Compound; Space group; Case; Theory; Remark; Result
K₃Al₄Te₃As₃; P2₁2₁2₁; -; ML-r²SCAN+rVV10; -; electron density of states mass 0.64 m_e
Ga(010) on top of CdF₂(110); -; -; ML-r²SCAN+rVV10; this method failed a lab check; work of adhesion (at most twice the metal's surface energy) 1.01 J/m²
Sr₁₂MgZn₆; Im-3; -; ML-r²SCAN; -; mean sound speed 1.84 km/s
ThFe₂GeC; Cmcm; -; ML-r²SCAN; -; elastic constant (C12) 91 GPa
LaScNb₃In; I4/mcm; -; ML-r²SCAN; -; interband ε2 (0.75 eV) 55
RbTlAl₂Cl₈; R-3; -; ML-r²SCAN+rVV10; -; electron mass (in the ab plane) 0.74 m_e
NbO(NO₄); P4/n; at 300 K; ML-r²SCAN; -; median free path (heat carriers) 12.7 nm
AgSbWO6; P-31c; -; ML-r²SCAN; -; mean sound speed 2.12 km/s
Ga₂ScRhO₆; P2₁/c; (001)-oriented surface; ML-r²SCAN; -; predicted gap at face 1.49 eV
Ti₄CoTh; P4/mmm; -; ML-r²SCAN; -; elastic constant (C66) 36.6 GPa
CsCeZnBr₄Cl₂; P-1; -; ML-r²SCAN+rVV10; -; predicted least direct gap 1.54 eV
Hf₂Cu₂C₃; C2/m; -; ML-r²SCAN; -; elastic constant (C33) 375 GPa
Cs₂Ca(SO₃)₂; R-3m; -; ML-r²SCAN; -; electron mass (in the ab plane) 1.79 m_e
Mo₃₁AsO₄₈; R3; -; ML-r²SCAN+U; -; largest atomic moment 1.74 μB
Li4CePr3Sb12As4O48; P-1; -; ML-r²SCAN+U shifted to the HSE06 gap; -; birefringence at long wavelengths 0.040
Cmcm CrB(111) grown on R-3 In₆WO₁₂(11-20); -; -; ML-r²SCAN+rVV10; -; shortest distance across 1.53 Å
Ca3PbSn2O9; P-3m1; -; ML-r²SCAN shifted to the HSE06 gap; -; efficiency of an ideal solar cell 0.5 μm thick by direct absorption 2.6 %
Ni₂P (dinickel phosphide); Pnma; -; ML-r²SCAN; -; states at the Fermi level 0.544 per eV per atom
LuCoGe₂; Cmcm; -; ML-r²SCAN; -; wavelength (dip in reflectance) 537 nm
AgSbF6; P-31c; -; ML-r²SCAN; -; electron density of states mass 0.60 m_e
Zn13Ni3; P-6m2; -; ML-r²SCAN; -; size of the spin polarisation at Fermi level 5.7 %
K₂CaSiSe₄; I-42m; -; ML-HSEsol; -; volume 27.7 Å³/atom
Ba₃P₆O₆N₈; P-3; -; ML-r²SCAN; -; zero point energy 98 meV/atom
TeO₃ (tellurium trioxide); Pc; -; ML-HSE06; -; volume 12.3 Å³/atom
Ba3SbAs; P21/c; -; ML-r²SCAN+SOC; -; conduction spin splitting coefficient α 0.0000 eV Å
CaYAuGe; F-43m; -; ML-r²SCAN; -; interband ε2 (0.75 eV) 44.3
LiNiIrF₆; P-1; -; ML-r²SCAN+U shifted to the HSE06 gap; -; efficiency of an ideal solar cell 0.5 μm thick by direct absorption 0.0 %
In6Ti2O13; R-3; at 300 K; ML-r²SCAN; -; lattice thermal conductivity in 100 nm grains 3.24 W/(m K)
Sr₃Ta₅O₁₅; P4/mbm; -; ML-r²SCAN; -; longitudinal sound speed 6.55 km/s
FeCo(AsO₄)(OH); Pnma; -; ML-r²SCAN+U; -; electron density of states mass 13.9 m_e
Mg2RhTa; R3m; -; ML-r²SCAN+rVV10; -; reflectance (450 nm) 52.3 %
Se₂SrPaS₄; P2/m; -; ML-r²SCAN+rVV10; -; states at Fermi level with spin-orbit coupling 0.209 per eV per atom